Machine-learning estimates, not calculations

α-quartz SiO2 (P3221), single S atom replacing O adjacent to interstitial F by surrogate HSE06 (remark: shallow levels aren't counted) -> transition level above valence band (+1/0) 2.8 eV
bixbyite In2O3, complex of a P_In substitution and rhenium replacing an indium atom by ML-HSE06 (remark: shallow levels aren't counted) -> +2/+1 level relative to the VBM 2.42 eV
A-La2O3, Se_O substitutional defect adjacent to interstitial C by ML-estimated HSE06 (remark: shallow levels aren't counted) -> +2/0 charge-state transition energy above the VBM 3.02 eV
zinc-blende GaSb, Li occupying one Ga site adjacent to the Zn_Ga substitutional defect by estimated HSE06 -> fixed-charge binding energy (q = -3) -0.5 eV